Estimated by a model fitted to DFT

{"formula": "corundum aluminum(III) oxide", "case": "interstitial Co (Co_i) diffusion, q = 0", "xc": "ML-predicted r²SCAN", "migration barrier [eV]": 1.74}
{"formula": "monoclinic hafnium(IV) oxide", "case": "Fe interstitial adjacent to Nb substituting for Hf (Fe_i–Nb_Hf)", "xc": "ML-predicted HSE06", "binding energy for Nb_Hf⁻ + Fe_i²⁻ -> (Nb_Hf-Fe_i)³⁻ (energy cost of separating the pair) [eV]": 0.18}
{"formula": "3C-carborundum", "case": "interstitial In (In_i) diffusion, q = +3", "xc": "ML-HSE06", "migration barrier [eV]": 3.33}